Neural-network predictions for real and hypothetical materials.

compound & space group & method & estimated band gap [eV] \\
\hline
Al$_3$Mg$_3$Pd$_3$Re & Pnma & ML-r2SCAN+rVV10 & 0.00 \\